ML estimates for real and hypothetical materials.

ML-r²SCAN run on a-Si21.4Sc9.2Mg6.3O63 (remark: a learned potential made the glass) finished: predicted band gap including tail states = 4.32 eV
ML-r²SCAN run on a-La27.9Si8.8Sc1.5O61.8 (remark: a learned potential made the glass) finished: predicted band gap including tail states = 4.15 eV
ML-r²SCAN run on a-Si25.7Ti7.7O66.7 (remark: a learned potential made the glass) finished: predicted band gap including tail states = 3.70 eV
ML-HSE06 run on amorphous Al47Sb44Ti9 oxide (remark: a learned potential made the glass) finished: predicted band gap including tail states = 4.08 eV
ML-HSE06 run on a-GaAsSeS (atomic ratio Ga:As:Se:S = 9:51:4:36) (remark: a learned potential made the glass) finished: predicted energy gap excluding band tails = 2.03 eV
ML-HSE06 run on amorphous Al52As31Sr17 oxide (remark: a learned potential made the glass) finished: predicted band gap including tail states = 4.93 eV
ML-HSE06 run on a-Mg26.5Si13Sr3.9O56.5 (remark: a learned potential made the glass) finished: predicted band gap including tail states = 5.09 eV
ML-HSE06 run on a-La21.4Si12.9Ti2.6O63.1 (remark: a learned potential made the glass) finished: predicted band gap including tail states = 5.18 eV
ML-r²SCAN run on amorphous Ge59Mg28La13 oxynitride with 26% N (remark: a learned potential made the glass) finished: predicted band gap including tail states = 2.90 eV
ML-r²SCAN run on amorphous Si63Al32Sc5 oxynitride with 37% N (remark: a learned potential made the glass) finished: predicted band gap including tail states = 3.16 eV
ML-r²SCAN+D3 run on amorphous Sb24Si18Te58 (remark: a learned potential made the glass) finished: predicted energy gap excluding band tails = 1.20 eV
ML-HSE06 run on amorphous Si48Al39Ta13 oxide (remark: a learned potential made the glass) finished: predicted band gap including tail states = 5.16 eV
ML-HSE06 run on a-SiPSe (atomic ratio Si:P:Se = 7:9:84) (remark: a learned potential made the glass) finished: predicted energy gap excluding band tails = 2.26 eV
ML-HSE06 run on a-Si–Mg–O–N (32.3 at.% Si, 7.6 at.% Mg, 36.1 at.% O and 24.1 at.% N) (remark: a learned potential made the glass) finished: predicted band gap including tail states = 4.38 eV
ML-r²SCAN run on amorphous S42Ta34Y24 oxide (remark: a learned potential made the glass) finished: predicted band gap including tail states = 3.76 eV
ML-HSE06 run on a-La18.8Ta9.8Si6.3O65.2 (remark: a learned potential made the glass) finished: predicted band gap including tail states = 5.23 eV
ML-HSE06 run on a-SbSe (atomic ratio Sb:Se = 26:74) (remark: a learned potential made the glass) finished: predicted energy gap excluding band tails = 1.39 eV
ML-r²SCAN run on a-Si24Mg14.1O62 (remark: a learned potential made the glass) finished: predicted band gap including tail states = 4.35 eV
ML-HSE06 run on amorphous As56La44 oxynitride with 23% N (remark: a learned potential made the glass) finished: predicted band gap including tail states = 3.81 eV
ML-r²SCAN run on a-La23Si11.9Ti2.2O62.8 (remark: a learned potential made the glass) finished: predicted band gap including tail states = 3.99 eV
ML-r²SCAN run on amorphous Sb47Sr28Y25 oxide (remark: a learned potential made the glass) finished: predicted band gap including tail states = 3.21 eV
ML-r²SCAN+D3 run on amorphous Ge14Sb13Si10Se51Te12 (remark: a learned potential made the glass) finished: predicted energy gap excluding band tails = 1.62 eV
ML-r²SCAN+D3 run on a-GeSiSbSeS (atomic ratio Ge:Si:Sb:Se:S = 17:4:3:6:70) (remark: a learned potential made the glass) finished: predicted energy gap excluding band tails = 2.28 eV
ML-r²SCAN+D3 run on a-GeSbTeSe (atomic ratio Ge:Sb:Te:Se = 16:21:18:45) (remark: a learned potential made the glass) finished: predicted energy gap excluding band tails = 1.43 eV
ML-r²SCAN run on a-Ta–Si–Sr–O–N (14.5 at.% Ta, 14.1 at.% Si, 7.6 at.% Sr, 47.2 at.% O and 16.6 at.% N) (remark: a learned potential made the glass) finished: predicted band gap including tail states = 2.80 eV
ML-r²SCAN+D3 run on a-MgGaTeSe (atomic ratio Mg:Ga:Te:Se = 15:4:17:64) (remark: a learned potential made the glass) finished: predicted energy gap excluding band tails = 1.34 eV
ML-HSE06 run on a-AlGeTe (atomic ratio Al:Ge:Te = 12:8:80) (remark: a learned potential made the glass) finished: predicted energy gap excluding band tails = 1.30 eV
ML-r²SCAN run on amorphous Se43Sr39La18 oxide (remark: a learned potential made the glass) finished: predicted band gap including tail states = 3.39 eV
ML-HSE06 run on a-SiTeSe (atomic ratio Si:Te:Se = 22:60:18) (remark: a learned potential made the glass) finished: predicted energy gap excluding band tails = 1.70 eV
ML-r²SCAN run on amorphous Al80Dy15Ti5 oxide (remark: a learned potential made the glass) finished: predicted band gap including tail states = 3.44 eV
ML-HSE06 run on a-SiSbTeSeS (atomic ratio Si:Sb:Te:Se:S = 15:13:27:23:22) (remark: a learned potential made the glass) finished: predicted energy gap excluding band tails = 2.02 eV
ML-r²SCAN+D3 run on a-GaSiSbTeO (atomic ratio Ga:Si:Sb:Te:O = 11:8:13:63:5) (remark: a learned potential made the glass) finished: predicted energy gap excluding band tails = 1.13 eV